These calculated values have been blurred a little, so none is exact

Crystal & System & Functional & Remark & Result \\
\hline
wurtzite AlN & first-neighbour pair formed by the H interstitial and the C_N substitutional defect & approximate HSE06 & C_N–H_i(+4) may not be converged & binding energy of the +4 complex 0.19 eV \\
monoclinic HfO2 & substitutional S on the O sublattice next to a Ti_Hf substitution & approximate HSE06 & - & binding energy of the neutral pair 0.81 eV \\
4H-SiC & Be on Si's site next to N on C's site & approximate HSE06 & - & binding energy for E_F pinned at the conduction band's bottom 2.06 eV \\